Surrogate-model predictions

- strontium(111) bonded to Nb-terminated niobium diboride (0001): ML-estimated r²SCAN+rVV10 (remark: this method has passed no lab check, and failed one on pairs that react) work of interfacial separation per unit area 1.9 J/m2
- YNi2(100)/titanium(0001) interface: ML-estimated r²SCAN+rVV10 interface separation energy 3.94 J/m2
- pentaniobium trisilicide (100)/tantalum(100) interface: ML-estimated r²SCAN+rVV10 interface separation energy 4.38 J/m2
- ruthenium dioxide (101)/gadolinium antimonide (100) interface: ML-estimated r²SCAN+rVV10 interface separation energy 2.48 J/m2
- I4/mcm Mo5Si3(100) on Pnma Ni2Si(001): ML-estimated r²SCAN+rVV10 interface separation energy 4.09 J/m2
- nickel subsulfide (10-11)/Nb3B4(001) interface: ML-estimated r²SCAN+rVV10 interface separation energy 3.29 J/m2
- thulium nitride (100)/silver indium selenide (110) interface: ML-estimated r²SCAN+rVV10 interface separation energy 0.61 J/m2
- Hf5Ge3(10-10)/germanium selenide (001) interface: ML-estimated r²SCAN+rVV10 (remark: this method failed a lab check: work of separation) interface separation energy 2.38 J/m2
- tantalum nitride (10-11) (P-62m)/dicobalt silicide (001) interface: ML-estimated r²SCAN+rVV10 interface separation energy 3.29 J/m2
- titanium aluminide (001)/KHoS2(10-14) interface: ML-estimated r²SCAN+rVV10 (remark: this method failed a lab check: work of separation) interface separation energy 1.81 J/m2
- hafnium(0001)/Zr3AlN(010) interface: ML-estimated r²SCAN+rVV10 interface separation energy 3.59 J/m2
- diiridium phosphide (111)/nickel fluoride (100) interface: ML-estimated r²SCAN+rVV10 (remark: this method failed a lab check: work of separation) interface separation energy 0.64 J/m2
- ruthenium aluminide (110)/calcium metaniobate (010) interface: ML-estimated r²SCAN+rVV10 (remark: this method failed a lab check: work of separation) interface separation energy 1.48 J/m2
- LaCuO2(01-12)/zinc fluoride (110) interface: ML-estimated r²SCAN+rVV10 interface separation energy 0.86 J/m2
- yttrium oxyfluoride (0001)/rhombohedral gallium oxide (0001) interface: ML-estimated r²SCAN+rVV10 interface separation energy 0.53 J/m2
- cobalt distannide (101)/BaPd(111) interface: ML-estimated r²SCAN+rVV10 interface separation energy 1.48 J/m2
- molybdenum mononitride (10-10)/lithium hydride (100) interface: ML-estimated r²SCAN+rVV10 (remark: this method failed a lab check: work of separation) interface separation energy 1.47 J/m2
- AgMg(110) bonded to molybdenum diboride (01−12): ML-estimated r²SCAN+rVV10 (remark: this method has passed no lab check, and failed one on pairs that react) work of interfacial separation per unit area 2.51 J/m2
- pentamolybdenum trisilicide (110)/sodium chloride (110) interface: ML-estimated r²SCAN+rVV10 (remark: this method failed a lab check: work of separation) interface separation energy 0.68 J/m2
- niobium(110) bonded to V-terminated trivanadium silicide (111): ML-estimated r²SCAN+rVV10 (remark: this method has passed no lab check, and failed one on pairs that react) work of interfacial separation per unit area 4.35 J/m2
- Sb2Te2Se(0001)/CaIr2P2(10-10) interface: ML-estimated r²SCAN+rVV10 interface separation energy 0.88 J/m2
- Fm-3m VN(100) on Pnma Ni3B(010): ML-estimated r²SCAN+rVV10 interface separation energy 3.06 J/m2
- LiZn(111)/tin(100) interface: ML-estimated r²SCAN+rVV10 interface separation energy 1.18 J/m2
- yttrium monoselenide (100)/V2B3(111) interface: ML-estimated r²SCAN+rVV10 interface separation energy 2.12 J/m2
- boron phosphide (110)/SrMg2N2(0001) interface: ML-estimated r²SCAN+rVV10 interface separation energy 0.96 J/m2
- 4H silicon carbide (10-10)/lead sulfide (100) interface: ML-estimated r²SCAN+rVV10 interface separation energy 1.79 J/m2
- calcium zirconate (010)/lithium sulfide (110) interface: ML-estimated r²SCAN+rVV10 interface separation energy 1.22 J/m2
- P-62m TaN(10-10) on Fm-3m ScSe(100): ML-estimated r²SCAN+rVV10 interface separation energy 2.73 J/m2
- lanthanum dihydride (111)/KYS2(0001) interface: ML-estimated r²SCAN+rVV10 (remark: this method failed a lab check: work of separation) interface separation energy 0.23 J/m2
- ditantalum boride (211)/iridium(111) interface: ML-estimated r²SCAN+rVV10 interface separation energy 5.95 J/m2
- Ta3Al2C(110)/strontium chloride (110) interface: ML-estimated r²SCAN+rVV10 (remark: this method failed a lab check: work of separation) interface separation energy 0.9 J/m2
- strontium indate (001)/cadmium chloride (0001) interface: ML-estimated r²SCAN+rVV10 interface separation energy 0.4 J/m2